ML-r2SCAN+rVV10 gives a-Ta0.82B0.18O2.32 (remark: a learned potential made the glass) an E-modulus of 85 GPa.

an ML model of a dielectric-dependent hybrid+SOC predicts that AgNbO3/Sr0.5Pb0.5Sn0.75Ge0.25O3 on K0.5Ag0.5Ta0.75Sb0.25O3(001) (remark: this method failed a lab check) has a conduction band offset (Sr0.5Pb0.5Sn0.75Ge0.25O3 relative to AgNbO3) of 0.58 eV.